Crystal & Symmetry & System & Method & E$_f$ (close antisite pair) [eV] \\
\hline
FeAs & P213 & Fe and As on each other's sites, charge: 0 & ML-DFT (r2SCAN) & 3.43 \\
GaBi2Te & P4/mmm & Ga and Te on each other's sites, charge: 0 & ML-r2SCAN+rVV10 & 0.46 \\
AuNbSe2 & P63/mmc & Nb and Au on each other's sites, charge: 0 & ML-DFT (r2SCAN) & 4.75 \\
C$_{14}$H$_{12}$N$_2$NiO$_4$ & P2$_1$/c & (H_N + N_H) defect complex, charge: 0 & ML-DFT (r2SCAN) & 1.59 \\
Ba$_4$CoFeN$_4$ & P2$_1$/m & (Co_Ba + Ba_Co) defect complex, charge: 0 & ML-DFT (r2SCAN) & 4.00 \\
Zr3CoN & Cmcm & Co and Zr on each other's sites, charge: 0 & ML-DFT (r2SCAN) & 3.57 \\
V$_2$Mo$_2$W$_2$O$_{17}$ & C2 & interchange of one V atom and one W atom, charge: 0 & ML-DFT (r2SCAN) & 0.36 \\
SrIrGa$_4$ & Cmcm & (Ir_Ga + Ga_Ir) defect complex, charge: 0 & ML-DFT (r2SCAN) & 1.18 \\
PtO$_2$ & R-3 & (Pt_O + O_Pt) defect complex, charge: 0 & ML-r2SCAN+rVV10 & 7.20 \\
Sc$_6$Ga$_{14}$Ni$_7$Ge$_2$ & P1 & (Sc_Ga + Ga_Sc) defect complex, charge: 0 & ML-DFT (r2SCAN) & 1.49 \\
Th$_2$HfC$_2$Se$_2$ & I4$_1$/acd & (C_Se + Se_C) defect complex, charge: 0 & ML-DFT (r2SCAN) & 3.54 \\
AlGa$_7$As$_8$ & P2$_1$2$_1$2$_1$ & (Ga_Al + Al_Ga) defect complex, charge: 0 & ML-DFT (r2SCAN) & -0.08 \\
LiIn4Ag3Te8 & I-42d & Ag and In on each other's sites, charge: 0 & ML-r2SCAN+rVV10 & 0.61 \\
ScVB3 & Cmcm & B and Sc on each other's sites, charge: 0 & ML-DFT (r2SCAN) & 8.90 \\
Y$_{15}$Cu$_2$Ir$_4$ & P-31m & (Ir_Y + Y_Ir) defect complex, charge: 0 & ML-DFT (r2SCAN) & 3.35 \\
Ru$_{34}$AlO$_2$ & P-3m1 & (Ru_Al + Al_Ru) defect complex, charge: 0 & ML-DFT (r2SCAN) & 0.09 \\